Neural-network predictions for materials that may not exist:

crystal & method & remark & effective work function [eV] \\
\hline
crystalline W3YN4 on amorphous ZrO2 & ML-r²SCAN & a learned potential made the glass; this method failed a lab check & 3.8 \\
GaPt/a-HfO$_{2}$ & ML-r²SCAN & a learned potential made the glass; this method failed a lab check & 4.2 \\
Ir$_{3}$Cd/a-HfSiO$_{4}$ & ML-r²SCAN & a learned potential made the glass; this method failed a lab check & 4.4 \\
crystalline NbTa/a-HfO$_{2}$ & ML-r²SCAN & a learned potential made the glass; this method failed a lab check & 3.8 \\
Ru$_{3}$Mn/a-SiO$_{2}$ & ML-r²SCAN & a learned potential made the glass; this method failed a lab check & 4.4 \\
Mn3Ba on amorphous HfSiO4 with 4.5 O/nm² between them & ML-r²SCAN & a learned potential made the glass; this method failed a lab check & 3.7 \\
Be3Ti on amorphous HfO2 with 2 O/nm² between them & ML-r²SCAN & a learned potential made the glass; this method failed a lab check & 3.7 \\
crystalline NbTaN$_{2}$/a-HfSiO$_{4}$ & ML-r²SCAN & a learned potential made the glass; this method failed a lab check & 4.9 \\
OsRu/a-Al$_{2}$O$_{3}$ & ML-r²SCAN & a learned potential made the glass; this method failed a lab check & 4.6 \\
Co$_{3}$Pt/a-ZrO$_{2}$ & ML-r²SCAN & a learned potential made the glass; this method failed a lab check & 4.6 \\
Cu$_{3}$Ta/a-ZrO$_{2}$, with 2 O/nm² at the interface & ML-r²SCAN & a learned potential made the glass; this method failed a lab check & 4.2 \\
Cu$_{3}$La/a-Al$_{2}$O$_{3}$ & ML-r²SCAN & a learned potential made the glass; this method failed a lab check & 3.4 \\